Surrogate-model predictions

According to surrogate r2SCAN+rVV10, I4/mmm K2MgH4(001) on C2/m As2Te3(100) has a work of separation of 0.19 J/m². At the surrogate r2SCAN+rVV10 level, Pm-3m HoHg(110) on Pm-3m TmTl(111) shows a work of separation of 1.97 J/m².